Task: estimate the ML-DFT (r2SCAN) result for the ScNiGa$_{2}$/GaN(000$\bar{1}$) metal-semiconductor junction.
Answer: interfacial energy γ 0.44 J/m²

Task: estimate the ML-r²SCAN+rVV10 result for C18H32F8O6PtS4 [P-1].
Answer: average electron effective mass 11.9 m_e

Task: estimate the ML-hybrid DFT (HSE06) result for CuInSnS$_{4}$ [P4$_{3}$22].
Answer: predicted band-gap energy 1.56 eV

Q: What does ML-r²SCAN+rVV10 give for the MgTiO$_{3}$(0001)/Al(111) interface (remark: this method failed a lab check)?
A: The interface separation energy is 0.86 J/m².

Q: What does an ML model of a learned potential give for amorphous GeAsTeSe (atomic ratio Ge:As:Te:Se = 22:9:17:52)?
A: The mass density ρ$_{m}$ is 4.34 g/cm^3.

Q: What does ML-r²SCAN+U and HSE06 give for LiWMoO3(PO4)2 [Cm]?
A: The ε$_{s}$ is 10.7.

Q: What does ML-DFT (r2SCAN) give for Ta$_{3}$W on a-HfO$_{2}$, interfacial oxygen 7 nm⁻² (remark: a learned potential made the glass; this method failed a lab check)?
A: The effective work function of the metal on the dielectric is 3.98 eV.

Q: What does ML-hybrid DFT (HSE06) give for Sr$_{2}$Hg$_{3}$O$_{10}$ [P2$_{1}$/c]?
A: The clamped-ion dielectric permittivity ε(∞) is 4.05.

Q: What does ML-DFT (r2SCAN) give for an amorphous SiO$_{2}$/HfO$_{2}$ gate stack with 75% Nb–25% Y oxide dipole layer (remark: a learned potential made the glass; this method failed a lab check; the HfO2 is largely crystalline)?
A: The threshold voltage shift is -0.183 V.

Q: What does ML-DD-RSH-CAM give for S-site Mg (MgS) in Bi$_{3}$S$_{4}$Cl [R3m] (remark: further charges may be stable)?
A: The (0/1−) acceptor level above the valence band is 1.81 eV.

Task: estimate the ML-DFT (r2SCAN) result for amorphous Zr–Nb–O (15.7 at.% Zr, 15.1 at.% Nb and 69.2 at.% O) (remark: a learned potential made the glass).
Answer: ε(0) 23.4

Task: estimate the ML-r²SCAN+rVV10 result for Cs$_{3}$Lu$_{2}$Sc$_{7}$Te$_{12}$ [C2/m].
Answer: enthalpy of formation -1.44 eV/atom

Task: estimate the ML-DFT (r2SCAN) result for crystalline MoNb on a-HfO$_{2}$ (remark: a learned potential made the glass).
Answer: unrelaxed interfacial separation energy per unit area 2.57 J/m²

Q: What does ML-DFT (r2SCAN) give for Tl$_{4}$SrSe$_{7}$ [Pmn2$_{1}$]?
A: The clamped-ion dielectric permittivity ε(∞) is 9.5.

Task: estimate the ML-r²SCAN+U+rVV10 result for Cu$_{7}$Bi$_{6}$O$_{16}$ [Pccn].
Answer: predicted band-gap energy 1.49 eV

Q: What does ML-r²SCAN+rVV10 give for Bi24OsSb7S48 [P1]?
A: The effective mass of holes is 6.4 m_e.

Task: estimate the ML model of a dielectric-dependent hybrid + spin-orbit coupling result for β-Al0.25In0.25Ga1.5O3/β-Al1.5In0.25Ga0.25O3 on β-Ga2O3(001) (remark: this method failed a lab check).
Answer: valence band offset of the first layer with respect to the second layer 0.31 eV

Task: estimate the ML-HSE06 + spin-orbit coupling result for the Si$_{1-x}$Ge$_{x}$ (x = 0.21875)/Al$_{0.6875}$Ga$_{0.3125}$As$_{0.6875}$P$_{0.3125}$ interface, (110) orientation, at the in-plane lattice constant of GaAs (remark: this method failed a lab check).
Answer: valence band offset of the first layer with respect to the second layer 0.55 eV

Task: estimate the ML-r²SCAN with HSE06 band edges result for ZrSi2 on AlN(10-10) (remark: this method failed a lab check).
Answer: Schottky barrier to the conduction band 2.34 eV

Task: estimate the ML-DFT (r2SCAN) result for amorphous B80Mg15Zr5 oxide (remark: a learned potential made the glass).
Answer: ε(0) 5.07

Task: estimate the ML-r²SCAN+rVV10 with HSE06 band edges result for a P$\bar{3}$m1 Sc$_{2}$C(0001)/Fm$\bar{3}$m Li$_{2}$S(111) stack (remark: this method failed a lab check).
Answer: Schottky barrier to the conduction band 0.66 eV

Q: What does ML-r²SCAN+rVV10 give for amorphous Ge–Si–B–O (13.5 at.% Ge, 13.5 at.% Si, 7.6 at.% B and 65.4 at.% O) (remark: a learned potential made the glass)?
A: The material density is 2.76 g/cm^3.

Task: estimate the ML-r²SCAN+rVV10 result for Pt3Sn(111) on Sr-ended SrZrO3(101) (orthorhombic perovskite structure) (remark: this method failed a lab check).
Answer: interface separation energy 1.20 J/m²

Task: estimate the ML-r²SCAN+rVV10 result for 1L-SnS$_{2}$ supported on Pb(110).
Answer: unrelaxed separation energy per unit area 0.53 J/m²

Q: What does ML-r²SCAN+rVV10 give for La$_{2}$Mg$_{3}$SiP$_{6}$ [Pnma]?
A: The compression modulus is 71 GPa.

Q: What does ML-DD-RSH-CAM give for Mg on Al's site in PKU-5 (Al4B6O15) (remark: further charges may be stable)?
A: The (0/1−) acceptor level above the valence band is 2.69 eV.

Task: estimate the ML-r²SCAN+U+rVV10 result for Rb$_{2}$Mn$_{3}$InCl$_{4}$F$_{5}$ [Cmm2] (remark: without LO-TO splitting).
Answer: highest optical phonon frequency at Γ 410 1/cm

Task: estimate the ML-r²SCAN with HSE06 band edges result for F-site Br (BrF) in BaCuSF [P4/nmm] (growth conditions giving the lowest defect formation energy) (remark: further charges may be stable).
Answer: E$_{form}$ (E$_{F}$ at midgap) 2.74 eV

Task: estimate the ML-DFT (r2SCAN) result for Sr$_{3}$In$_{2}$S$_{6}$ [Pmm2].
Answer: average linear thermal expansion coefficient at 300 K 13.7 ×10⁻⁶ K⁻¹

Q: What does ML-DFT (r2SCAN) give for NiRuGa$_{2}$(001) [P4/mmm]?
A: The electron work function is 4.25 eV.

Task: estimate the ML-DFT (r2SCAN) result for the Li_Pd–Pd_Li double antisite in Li$_{4}$Pd$_{2}$Sn [R$\bar{3}$m] (charge: 0).
Answer: formation energy of a close antisite pair 0.58 eV

Task: estimate the ML-HSE06 + spin-orbit coupling result for the Si$_{1-x}$Ge$_{x}$ (x = 0.59375)/Hg$_{x}$Mg$_{1-x}$S (x = 0.0625) interface, (001) orientation, at the in-plane lattice constant of Zn$_{0.625}$Cd$_{0.375}$Se (remark: this method failed a lab check).
Answer: valence band offset of the first layer with respect to the second layer 2.33 eV